Estimated by a model fitted to DFT

monoclinic HfO2 (P21/c), F on O's site next to La on Hf's site by ML-HSE06 → binding energy for (F_O–La_Hf)²⁻ from F_O¹⁻ + La_Hf¹⁻ (positive if bound) 0.54 eV